The numbers that follow are not calculations or measurements: all are machine-learned estimates of what the specified method would give. Some random noise has been added.

Within estimated DFT-r2SCAN, the relaxed film-substrate work of separation for the Ru(0001)/CuAl2-structured Ni2B(101) interface after the addition of 0.85 ML of chlorine (remark: not checked against measurements) comes to about 1.7 J/m^2.
We report the estimated r2SCAN+rVV10 work of separation for Ru(0001)/HfO2(111) (baddeleyite type) with an amount of oxygen equivalent to 0.50 ML between film and substrate (remark: this method failed a lab check: a work of adhesion's change between two substrates) as 1.2 J/m^2.
According to estimated DFT-HSE06, the binding energy (positive if they attract) (between neutral defects) for C on O's site next to interstitial W in rhombohedral LaAlO3 (R-3c) equals 5.54 eV.
According to estimated DFT-HSE06, the binding energy (positive if they attract) (between neutral defects) for the $\mathrm{Mn_{Si}}$-$\mathrm{Cu_{i}}$ complex in zinc blende SiGe (#216, ordered alloy) equals 1.7 eV.
Method: estimated r2SCAN+rVV10; property: relaxed separation energy per unit area; structure: Ir(111) bonded to wolframite-structured MgWO4(010) with nitrogen impurities at 1.1e15 cm⁻² in between (remark: this method failed a lab check: a work of adhesion's change between two substrates); value: 0.48 J/m^2.
With exchange and correlation described by estimated DFT-HSE06, the interstitial trapping energy (energy before capture minus energy after, neutral charge states throughout) for an extra copper atom between lattice sites attached to a vacancy with two N on neighbouring lattice sites in elemental silicon-I is 2.9 eV.
Using estimated DFT-HSE06, we find that the vacancy-dopant cluster binding energy (amount by which the neutral cluster lies below all its isolated neutral parts) for a single MgSb3V defect in diamond-cubic Ge (Fd-3m) is 6.3 eV.
Estimated DFT-HSE06 | Li incorporated on the Mg sublattice neighboring H at an interstitial site in B1 magnesium oxide | Eb (neutral pair from neutral constituents, energy cost of separating the pair) | 5.06 eV
The table lists the estimated DFT-HSE06 pairing energy for neutral defects (> 0 is attractive) for a vacancy of W next to interstitial Zn in 2H-WSe2 (P63/mmc) as 2.9 eV.
Next is an interstitial tantalum atom at the junction of NbGe2 and Si(111) (remark: an idealized interface), where estimated DFT-r2SCAN puts the interface segregation energy (referenced to the dopant inside the semiconductor, negative if the best interface site attracts it) at -1.7 eV.
For the segregation energy (minimum dopant energy over interface sites minus its energy within the semiconductor) for a single aluminum interstitial at the junction of Ti3Pt5 and Si(111) (remark: an idealized interface), the estimated DFT-r2SCAN value is about -3.01 eV.
Estimated DFT-HSE06 | a Nb–Ag defect pair (NbGe–AgSi) in zinc-blende SiGe (F4̄3m, no. 216, modeled as an ordered alloy) | binding energy of the complex for neutral defects (energy cost of separating the pair) | 1.9 eV
For an interface between V3Pd (relaxed from COD 1523039) and Si(111) containing the boron-on-Si substitution (remark: an idealized interface), we find the estimated DFT-r2SCAN interfacial segregation energy to be -0.4 eV.
The estimated DFT-HSE06 prediction for the binding energy (positive if they attract) (between neutral defects) of a Te–Cr defect pair (Te_{As}–Cr_{i}) in aluminium arsenide (AlAs) is 0.1 eV.
Evaluating the interface segregation energy for zinc substituting for Si located at the SiGe(001)/Rh boundary (remark: an idealized interface) with estimated DFT-r2SCAN gives -1.2 eV.
[estimated DFT-HSE06] The total cluster binding energy for a vacancy decorated with one Si and one Mg on adjacent substitutional sites in germanium (remark: all defects neutral) is 2.1 eV.
